Approximate values from a learned model for materials that may not exist (not simulated directly).

Calculations on In4Au3RhBa2 (P-4m2) with ML-r2SCAN yield a minimum plasma frequency of 2.54 eV. Calculations on La2SrSi2 (P4/mbm) with ML-r2SCAN yield a minimum plasma frequency of 1.54 eV. With ML-r2SCAN, we obtain for Y2LaP3 (P-3m1) a minimum plasma frequency of 1.20 eV. Calculations on Pt5PdSr8 (I-4) with ML-r2SCAN yield a minimum plasma frequency of 2.31 eV. Calculations on Ti2Pd4Ba3 (C2/m) with ML-r2SCAN+rVV10 yield a minimum plasma frequency of 1.34 eV. Calculations on InCaAs (P4/nmm) with ML-r2SCAN+rVV10 yield a minimum plasma frequency of 2.42 eV. With ML-r2SCAN, we obtain for Os4SmB4 (P4_2/n) a minimum plasma frequency of 1.81 eV. With ML-r2SCAN, we obtain for Sn5VTi6 (Cmmm) a minimum plasma frequency of 1.78 eV. Calculations on Sc4LaS6 (C2/m) with ML-r2SCAN yield a minimum plasma frequency of 2.44 eV. Calculations on Ag2Mg3Sr (P6/mmm) with ML-r2SCAN yield a minimum plasma frequency of 4.53 eV. With ML-r2SCAN, we obtain for Ag8Mg2Sc (C2/m) a minimum plasma frequency of 4.28 eV. Calculations on Y2Ta3In2Ge3N9 (P4/mmm) with ML-r2SCAN yield a minimum plasma frequency of 1.13 eV. Calculations on Al2Pd13 (P-1) with ML-r2SCAN yield a minimum plasma frequency of 3.58 eV. Calculations on PdLaSi3 (I4mm) with ML-r2SCAN yield a minimum plasma frequency of 2.81 eV. With ML-r2SCAN, we obtain for Nd3Li4Ge4 (Immm) a minimum plasma frequency of 2.02 eV. With ML-r2SCAN, we obtain for Zn2Ga2Ti (Immm) a minimum plasma frequency of 3.09 eV.